{"formula": "AcNiC2", "sg": "P-1", "case": "(100) slab", "xc": "ML-DFT-r2SCAN", "vacuum work function [eV]": 2.6}
{"formula": "stack of two SnTe4Cl monolayers", "xc": "ML-r2SCAN+rVV10", "remark": "this method failed a lab check", "work of separation [J/m2]": 0.34}
{"formula": "diamond (110) contacted by ZrMo2", "xc": "ML-r2SCAN with HSE06 band edges", "remark": "this method failed a lab check", "Ec − EF at the interface [eV]": 4.3}
{"formula": "K2Na3Al3H2I6O23", "sg": "P-1", "xc": "ML-r2SCANh", "high-frequency dielectric constant": 3.0}
{"formula": "Fd-3m Ge(110) on Cmcm CsCuO(100)", "xc": "ML-r2SCAN+rVV10 with HSE06 band edges", "valence band offset ΔEv (positive if lower in CsCuO) [eV]": 0.9}
{"formula": "AgSbSe3", "sg": "R-3m", "xc": "ML-r2SCAN+rVV10", "incompressibility [GPa]": 49}
{"formula": "AlLuO3/4H-SiC interface", "xc": "ML-r2SCAN with hybrid band edges", "remark": "a learned potential made the glass; this method failed a lab check", "conduction-band offset ΔEc (AlLuO3 relative to 4H-SiC) [eV]": 0.7}
{"formula": "iron(III) tantalate", "sg": "Pca2_1", "case": "(110) slab, from the bulk band edges", "xc": "ML-DFT-HSE06", "E_vac − E_VBM [eV]": 8.6}
{"formula": "BaIn4Co3ReIr", "sg": "P2_1/m", "xc": "ML-DFT-r2SCAN", "ħω_p [eV]": 2.1}
{"formula": "Cu2ZnSnSe4", "sg": "I-4", "case": "Sb on Sn's site, in the growth that favours it most", "xc": "ML-r2SCAN with HSE06 band edges", "remark": "further charges may be stable", "formation energy for EF in the middle of the band gap [eV]": 0.7}
{"formula": "Mg3Cr3Te5O22", "sg": "Pmm2", "xc": "ML-DFT-r2SCAN", "mh [mₑ]": 5}
{"formula": "amorphous Al62Hf20B18 oxynitride with 16% N", "xc": "ML-r2SCAN+rVV10", "remark": "a learned potential made the glass", "Young's modulus [GPa]": 148}
{"formula": "amorphous As14Ga44Se42", "xc": "ML-r2SCAN with HSE06's shift", "remark": "a learned potential made the glass; this method failed a lab check", "estimated optical band gap (Tauc) [eV]": 1.5}
{"formula": "Sn7TeSe12", "sg": "Pc", "xc": "ML-DFT-HSE06", "estimated VBM–CBM gap [eV]": 0.1}
{"formula": "As2OF8", "sg": "C2/m", "xc": "ML-r2SCAN+rVV10", "electron band mass [mₑ]": 0.8}
{"formula": "Lu5Mn12Tl3Ir3", "sg": "Amm2", "xc": "ML-DFT-r2SCAN", "G [GPa]": 50}